Machine-learning estimates, not calculations

crystal & symmetry & case & method & result \\
\hline
monoclinic ZrHfO4 & Pc & lithium–silicon defect pair (LiHf–SiHf), ordered alloy phase & surrogate DFT-HSE06 & binding energy (positive if they attract) (between neutral defects) 1.26 eV \\
c-BN & - & titanium–vacancy defect pair (TiB–VB) & surrogate DFT-HSE06 & binding energy (positive if they attract) (between neutral defects) 4.07 eV \\
rutile TiO2 & - & aluminum–manganese defect pair (Al_{Ti}–Mn_{i}) & ML-estimated DFT-HSE06 & binding energy (positive if they attract) (Al_Ti(0) + Mn_i(+4) → Al_Ti–Mn_i(+4)) 0.61 eV \\
monoclinic HfO2 & P2_1/c & complex of the lithium interstitial and the vanadium interstitial & ML-predicted DFT-HSE06 & binding energy (positive if they attract) (Li_i(+1) + vanadium_i(+2) → Li_i–vanadium_i(+3)) -0.31 eV \\
wurtzite GaN & - & fluorine–vacancy defect pair (FN–VN) & ML-estimated DFT-HSE06 & binding energy (positive if they attract) (Fermi level at the conduction band's bottom) 0.88 eV \\
diamond-cubic Ge & Fd-3m & phosphorus–cobalt defect pair (P_{Ge}–Co_{i}) & surrogate DFT-HSE06 & binding energy (positive if they attract) (P_Ge(+1) + Co_i(+1) → P_Ge–Co_i(+2)) -0.37 eV \\
4H-SiC & P63mc & Ag on Si's site next to interstitial C & estimated DFT-HSE06 & binding energy (positive if they attract) (Ag_Si(-3) + C_i(0) → Ag_Si–C_i(-3)) 1.1 eV \\
rutile GeO2 & P4_2/mnm & tantalum–tungsten defect pair (TaGe–WGe) & ML-estimated DFT-HSE06 & binding energy (positive if they attract) (between neutral defects) 0.42 eV \\